ML-r²SCAN+rVV10 gives Ba4OSe3 (Pmm2) a distance to the next valence band of 0.023 eV.

ML-DFT (r2SCAN) predicts that Zn2Cu2S3 (C2/m) has a distance to the next valence band of 0.245 eV.

ML-DFT (r2SCAN) gives CaZr(PO4)2 (P-3m1) a distance to the next valence band of 0.028 eV.

ML-r²SCAN+rVV10 predicts that BaBiO2Br (P-42m) has a distance to the next valence band of 0.722 eV.

ML-DFT (r2SCAN) gives SrZn3O4 (Pmn21) a distance to the next valence band of 0.006 eV.

ML-DFT (r2SCAN) gives Sr(AsF3)(AsF6)2 (P212121) a distance to the next valence band of 0.000 eV.

ML-r²SCAN+rVV10 predicts that TeS2 (P1) has a distance to the next valence band of 0.286 eV.

ML-r²SCAN+rVV10 gives Tl2NpPuSe4 (P2/m) a distance to the next valence band of 0.463 eV.